At the ML-HSE06 level, TiSn2O4 (P21/c) shows a predicted smallest direct gap of 2.35 eV.
According to ML-HSE06+D3, AlOBr (Pca2_1) has a predicted smallest direct gap of 5.14 eV.
According to ML-r2SCAN+rVV10, Rb2AsSe3 (P2_1/c) has a predicted smallest direct gap of 1.81 eV.
At the ML-r2SCAN+rVV10 level, PaTe2I (Pmmn) shows a predicted smallest direct gap of 0.40 eV.
According to ML-HSE06, RuB4O12 (R3) has a predicted smallest direct gap of 2.44 eV.
According to ML-HSE06, VRb3Te4 (I-43m) has a predicted smallest direct gap of 1.29 eV.
At the ML-r2SCAN level, Cu6Ba3Si3B4S18 (P422) shows a predicted smallest direct gap of 2.10 eV.
According to ML-HSE06, As3S (P3_121) has a predicted smallest direct gap of 1.71 eV.